| crystal | functional | remark | Young's modulus [GPa] |
|---|---|---|---|
| amorphous Ni62Pb28Ga10 oxide | ML-r²SCAN+rVV10 | a learned potential made the glass | 55 |